Values estimated by a neural network:

orthorhombic KSc2Ag3Te5 (potassium scandium silver telluride) (Cmcm) (calculated at 300 K) was studied in ML-r2SCAN+rVV10, where its thermal diffusivity of the lattice equals 0.39 mm²/s. Within ML-r²SCAN, cubic Na2B12H12 (Fm-3) (calculated at 300 K) is found to have a thermal diffusivity of the lattice of 0.70 mm²/s. monoclinic PbSn3Se4 (lead tin selenide) (P21/m) (calculated at 300 K) was studied in ML-r2SCAN+rVV10, where its thermal diffusivity of the lattice equals 0.83 mm²/s. Within ML-r²SCAN, monoclinic Li4PrAmGa2S8 (C2/m) (calculated at 300 K) is found to have a thermal diffusivity of the lattice of 0.74 mm²/s. Co2V2O7 (C2/c) (at 300 K) was studied in ML-r²SCAN, where its thermal diffusivity of the lattice equals 1.35 mm²/s. orthorhombic MgCd2TeSe2 (Pnma) (calculated at 300 K) was studied in ML-r²SCAN, where its thermal diffusivity of the lattice equals 1.53 mm²/s. Within ML-r²SCAN, monoclinic ZnGeF6 (C2/c) (calculated at 300 K) is found to have a thermal diffusivity of the lattice of 1.29 mm²/s. tetragonal Ag9SbAs2S12 (I-42m) (calculated at 300 K) was studied in ML-r²SCAN, where its thermal diffusivity of the lattice equals 0.280 mm²/s.